The following values are all machine-learning estimates of the named functional's results, rather than calculations or measurements. Some random noise has been added.

Estimated r²SCAN+rVV10 predicts the work of adhesion (energy per area to part the interface into relaxed surfaces, leaving the impurity where the energy is lower) for the TiN(001)/C49-type TiSi2(001) junction incorporating 6.3e14 atoms/cm² of C (remark: this method has passed no lab check, and failed one on pairs that react) to be 1.0 J/m².
Checked the estimated HSE06 binding energy (positive if they attract) (between neutral defects) for a scandium–arsenic defect pair (Sc_Zr–As_O) in zircon (ZrSiO₄) and got about 1.5 eV.
The table lists the estimated HSE06 pair binding energy (positive = bound) for neutral defects for H on O's site next to Re on Si's site in HfSiO4 (I41/amd) as 1.2 eV.
Note on a single Zn interstitial at the buried interface of LaCu2 (relaxed from COD 1524225)-covered Si(111) (remark: an idealized interface): segregation energy per atom (most stable interface position minus a position inside the semiconductor) with estimated r2SCAN is about -2.0 eV.
For the Na–Sn complex ($\mathrm{Na_{i}}$–$\mathrm{Sn_{N}}$) in orthorhombic Si$_2$N$_2$O (#36), estimated HSE06 gives the binding energy (positive if they attract) (between neutral defects) as 3.6 eV.
Q: What is the estimated HSE06 binding energy of the complex (neutral defects, positive means attraction) for the Br–Pd complex (Br_{O}–Pdᵢ) in wurtzite BeO? A: 0.6 eV.
The short answer is that the estimated HSE06 interstitial detachment energy (cost of moving the added interstitial far from the cluster, all species neutral) for the W interstitial attached to the vacancy-centred B2V cluster in diamond-cubic germanium is 4.9 eV.
In the estimated r2SCAN description of the PdAs2 (relaxed from COD 9012346)/Si(001) interface with a substitutional Be atom (remark: an idealized interface), the dopant segregation energy (best interface site relative to the semiconductor interior, negative if the interface is preferred) is about -1.6 eV.
The estimated HSE06 binding energy Eb for neutral defects (positive if bound) for the Ru-Pt pair (Ru_B–Ptᵢ) in cubic BAs is 2.2 eV.
Question: For an overlayer of Mo(110) on LaScO3(100) with S at 1/4 monolayer coverage at the buried interface (remark: this method failed a lab check: a work of adhesion's change between two substrates), what is the separation energy per unit area (after relaxation, impurity kept on the side that minimizes the energy) in estimated r²SCAN+rVV10? Answer: 1.1 J/m².
The estimated r²SCAN+rVV10 number for the work of separation (relaxed separated slabs minus the joined interface, per unit area, with the impurity on its preferred side) of the Bi(0001)/BiOCl(001) stack with Cl at an areal density of 7.4 nm^-2 between the layers (remark: this method failed a lab check: a work of adhesion's change between two substrates) is 0.33 J/m².
